Estimated by a model fitted to DFT

Nb(110)/NaF(001) (rock salt structure) interface
functional: estimated r²SCAN+rVV10
remark: this method failed a lab check: a work of adhesion's change between two substrates
work of separation: 0.45 J/m²

Fm-3m ZrN(100) on I4/mmm SrGa4(101)
functional: estimated r²SCAN+rVV10
work of separation: 1.5 J/m²

cubic TaIr3(111)/β-MoTe2(001) interface
functional: estimated r²SCAN+rVV10
work of separation: 1.6 J/m²

rutile-type IrO2(100)/orthorhombic CaBr2(110) interface
functional: estimated r²SCAN+rVV10
remark: this method failed a lab check: work of separation
work of separation: 0.93 J/m²

P3221 CaIr2P2(10-10) on P63mc CdSe(10-10)
functional: estimated r²SCAN+rVV10
work of separation: 1.19 J/m²

Pm-3m BaMoO3(110) on I41/amd Sn(110)
functional: estimated r²SCAN+rVV10
work of separation: 0.95 J/m²

palmierite-type Ba3V2O8(0001)/monoclinic ScTaO4(110) interface
functional: estimated r²SCAN+rVV10
work of separation: 0.97 J/m²

tetragonal WSi2(101)/zircon-type TbPO4(100) interface
functional: estimated r²SCAN+rVV10
remark: this method failed a lab check: work of separation
work of separation: 0.88 J/m²

I-43d Y2C3(110) on C2/m Pt3Si(10-1)
functional: estimated r²SCAN+rVV10
work of separation: 3.09 J/m²

cubic Fe(100)/tetragonal Sm2O2Te(103) interface
functional: estimated r²SCAN+rVV10
remark: this method failed a lab check: work of separation
work of separation: 1.73 J/m²

I41md NbP(101) on P6/mmm ThNi2(10-11)
functional: estimated r²SCAN+rVV10
work of separation: 3.64 J/m²

face-centered cubic Ag(100)/orthorhombic Sr2Sn(101) interface
functional: estimated r²SCAN+rVV10
remark: this method failed a lab check: work of separation
work of separation: 1.49 J/m²

Pna21 ZnGeN2(100) on R-3m RbTbSe2(10-11)
functional: estimated r²SCAN+rVV10
work of separation: 0.64 J/m²

I4/m Hf5Te4(110) on R-3m Sb2Te3(0001)
functional: estimated r²SCAN+rVV10
remark: this method failed a lab check: work of separation
work of separation: 0.61 J/m²

orthorhombic ScGe(001)/monoclinic PbTi3O7(001) interface
functional: estimated r²SCAN+rVV10
remark: this method failed a lab check: work of separation
work of separation: 1.44 J/m²

Pt3Sn(111)/N-ended TaN(11−21) (ε-TaN structure) interface
functional: estimated r²SCAN+rVV10
remark: this method has passed no lab check, and failed one on pairs that react
work of separation: 2.45 J/m²

hexagonal Dy(10-10)/cubic BaMoO3(100) interface
functional: estimated r²SCAN+rVV10
work of separation: 3.13 J/m²

tetragonal TaP(101)/tetragonal Ni3P(100) interface
functional: estimated r²SCAN+rVV10
work of separation: 3.39 J/m²

orthorhombic OsAs2(010)/tetragonal Tb2O2Te(102) interface
functional: estimated r²SCAN+rVV10
work of separation: 0.71 J/m²

Pd(111)/LaAlO3(10−14) (rhombohedral perovskite structure) interface
functional: estimated r²SCAN+rVV10
remark: this method failed a lab check: a work of adhesion's change between two substrates
work of separation: 1.35 J/m²

Pnma CaZrO3(100) on F-43m CdTe(110)
functional: estimated r²SCAN+rVV10
work of separation: 0.51 J/m²

orthorhombic Ca2SiO4(100)/trigonal MgI2(01-11) interface
functional: estimated r²SCAN+rVV10
work of separation: 0.96 J/m²

Fm-3m YPo(100) on Fd-3m Pd13Te3(100)
functional: estimated r²SCAN+rVV10
work of separation: 2.52 J/m²

Hf(0001)/ZnWO4(010) (wolframite structure) interface
functional: estimated r²SCAN+rVV10
remark: this method failed a lab check: a work of adhesion's change between two substrates
work of separation: 2.77 J/m²

cubic MgSe(100)/tetragonal Cu2ZnSnSe4(100) interface
functional: estimated r²SCAN+rVV10
work of separation: 0.39 J/m²

hexagonal LiPd(10-11)/CsCl-type PrMg(100) interface
functional: estimated r²SCAN+rVV10
work of separation: 2.03 J/m²

cubic LaMg(110)/orthorhombic RuB2(110) interface
functional: estimated r²SCAN+rVV10
work of separation: 3.41 J/m²

orthorhombic VB(001)/β-Co(110) interface
functional: estimated r²SCAN+rVV10
work of separation: 4.59 J/m²

hexagonal Pt2Si3(10-10)/cubic LuRh2(100) interface
functional: estimated r²SCAN+rVV10
work of separation: 3.72 J/m²

Ga(010) on NiSi(111) (MnP structure)
functional: estimated r²SCAN+rVV10
remark: this method has passed no lab check, and failed one on pairs that react
work of separation: 2.37 J/m²

B35 CoSn(10-10)/trigonal PtS2(0001) interface
functional: estimated r²SCAN+rVV10
remark: this method failed a lab check: work of separation
work of separation: 1.27 J/m²

F-43m YNiSb(110) on Pca21 ZrO2(110)
functional: estimated r²SCAN+rVV10
work of separation: 1.78 J/m²